Predictions of a model fitted to DFT:

ML-r²SCAN gives crystalline NbTcN2 on amorphous HfO2 with 7 O/nm² between them (remark: a learned potential made the glass) an unrelaxed work of separation of 3.87 J/m².
ML-r²SCAN+rVV10 predicts that K(110)/matlockite-type LaOBr(001) (remark: this method failed a lab check) has an interfacial work of separation of 0.19 J/m².
ML-r²SCAN+rVV10 predicts that the BaPtBi(10-1) surface (space group C2/m, #12) has an E_vac − EF of 3.25 eV.
ML-r²SCAN+rVV10 with HSE06 band edges gives Pt(001)/rock salt-type NaCl(001) an n-type Schottky barrier of 3.37 eV.
ML-r²SCAN+rVV10 with HSE06 band edges gives substitutional Mg on the Pu site in Rb₂UPu₂S₆ (space group C2/m, #12) (remark: further charges may be stable) a donor level (+/0) above Ev of 0.51 eV.
ML-r²SCAN gives the (10-17) surface of Mg6Bi7 (space group R-3m) a surface energy per unit area of 0.35 J/m².
ML-r²SCAN predicts that Cs₂HfTh₂W₇O₂₈ (space group P2, #3) has a r2SCAN high-frequency relative permittivity of 4.06.
ML-r²SCAN+U gives Sr₂Mn₂VBiO₉ (space group Cm, #8) a formation energy of -2.43 eV atom⁻¹.
ML-r²SCAN predicts that CaSn₃F₁₂ (space group C2/m, #12) has an effective mass (holes) of 3.13 m_0.
ML-r²SCAN with HSE06 band edges predicts that ReO3 on Si(001) (remark: this method failed a lab check) has an n-type Schottky barrier of 0.59 eV.
ML-r²SCAN with HSE06 band edges predicts that substitutional Ti on the Al site in BaAl₄O₇ (space group Pmn2₁, #31) (remark: further charges may be stable) has an acceptor level (0/−) above Ev of 5.93 eV.
ML-r²SCAN predicts that amorphous Te32Ge27Zn21Sn20 oxide (remark: a learned potential made the glass) has a static dielectric constant of 13.0.
ML-r²SCAN gives Fe solute in Ag at 600 K a free energy of solute segregation to grain boundaries of -0.10 eV.
ML-r²SCAN+rVV10 gives bilayer NbS₄Br (remark: this method failed a lab check) a work of adhesion of 0.250 J/m².
ML-vdW-DF-cx predicts that a (101) slab of zirconium tritelluride (ZrTe₃) (space group P2₁/m, #11) has an E_vac − EF of 4.85 eV.
ML-HSE predicts that a missing O atom in Sr₄Th₃O₁₀ (space group I4/mmm, #139) (remark: further charges may be stable) has a donor level (+/0) above Ev of 4.17 eV.
ML-r²SCAN+rVV10 gives Li(110)/orthorhombic perovskite-type LaScO₃(100) (remark: this method failed a lab check) an interfacial work of separation of 1.22 J/m².
an ML model of a dielectric-dependent hybrid + SOC predicts that the SrSnO₃/SrTiO₃ heterojunction grown on NdGaO₃(001) (remark: this method failed a lab check) has a band offset CBM(second layer) − CBM(first layer) of -0.31 eV.
ML-r²SCAN+rVV10 with HSE06 band edges predicts that a Bi(0001) contact to single-layer WS₂ (remark: this method failed a lab check) has an n-type Schottky barrier of 0.31 eV.
ML-HSE06 + SOC predicts that the In₀.₆₈₇₅Ga₀.₃₁₂₅As/In₀.₂₅Al₀.₇₅As₀.₁₈₇₅P₀.₈₁₂₅ heterojunction grown on GaAs(001) (remark: this method failed a lab check) has a band offset CBM(second layer) − CBM(first layer) of 0.53 eV.
ML-r²SCAN gives CsK3Li2Al2As4 (space group C2/m) an effective mass (holes) of 1.07 m_0.
ML-HSE predicts that Mg₁₅HgZn₈Se₁₆S₈ (space group P-1, #2) has an estimated band gap of 2.85 eV.
ML-r²SCAN predicts that the (103) surface of Tm4As3S3 (space group P4mm) has an E_vac − EF of 3.73 eV.
ML-r²SCAN with HSE06 band edges predicts that a Zr self-interstitial in Zr₃SiO₈ (space group I-42m, #121) (at the allowed chemical potentials that minimize its formation energy) (remark: further charges may be stable) has a defect formation energy E^f for a mid-gap Fermi level of 0.92 eV.
ML-r²SCAN+rVV10 with HSE06 band edges gives InTe(111)/GaF₃(01-12) (remark: this method failed a lab check) an n-type Schottky barrier of 0.50 eV.
ML-r²SCAN gives La3MgAs (space group P4/nmm) a modulus of elasticity in shear of 24.1 GPa.
ML-r²SCAN+rVV10 gives a neutral missing Se atom in Ca₄LaSe₅ (space group I4/mmm, #139) (Se-rich regime) a defect formation enthalpy ΔHf of 5.09 eV.
ML-r²SCAN with HSE06 band edges gives the Y₃Au₂–GaN(0001) interface (remark: this method failed a lab check) an n-type Schottky barrier of 0.86 eV.
ML-r²SCAN gives Fe2Zn3Sc (space group P21/m) a modulus of elasticity in shear of 46.3 GPa.
ML-r²SCAN predicts that Ti₂NbSb (space group P4₂/mmc, #131) has a Drude plasma frequency of 3.21 eV.
ML-r²SCAN gives amorphous Ge₂₀In₁₃Ni₁₉S₄₈ (remark: a learned potential made the glass) a static dielectric constant of 16.3.
an ML model of a dielectric-dependent hybrid + SOC predicts that YGa0.25Sc0.75O3/CaHfO3 on SrTiO3(001) (remark: this method failed a lab check) has a band offset CBM(second layer) − CBM(first layer) of -0.47 eV.